{"formula": "Ga3Sr3P5(1 0 0) surface", "sg": "No. 2", "case": "from the bulk band edges", "xc": "ML-HSE06 hybrid DFT", "ionization energy [eV]": 4.17}
{"formula": "ZnHg3S4", "sg": "No. 215", "case": "N(S), in the growth environment that most promotes this defect", "xc": "ML-r2SCAN+rVV10 with HSE06 band edges", "remark": "further charges may be stable", "formation energy with Fermi level in mid gap [eV]": 3.88}
{"formula": "non-crystalline Ge-Si-Te-As (21 at.% Si, 15 at.% Te and 6 at.% As, balance Ge)", "xc": "ML-r2SCAN+rVV10", "remark": "a learned potential made the glass", "density [g/cm³]": 4.86}
{"formula": "SnPt2GeS2", "sg": "No. 4", "xc": "ML-r2SCAN+rVV10", "shear modulus [GPa]": 74}
{"formula": "SnInAgS4", "sg": "No. 74", "xc": "ML-r2SCAN+rVV10", "mean lattice thermal conductivity with one isotope of each element at 300 K by the Boltzmann equation in r2SCAN [W/(m K)]": 2.25}
{"formula": "CaTi4V6O24", "sg": "No. 148", "case": "Ca_Ti–Ti_Ca double antisite, charge: 0", "xc": "ML-r2SCAN meta-GGA", "energy to exchange two nearby atoms [eV]": 2.75}
{"formula": "MgZrS3", "sg": "No. 62", "xc": "ML-r2SCAN+rVV10", "mean electron mass [m_e]": 0.94}
{"formula": "non-crystalline SiTiBON (28 at.% Si, 4.9 at.% Ti, 4.9 at.% B, 39.8 at.% O and 22.4 at.% N)", "xc": "ML-r2SCAN+rVV10", "remark": "a learned potential made the glass", "density [g/cm³]": 2.66}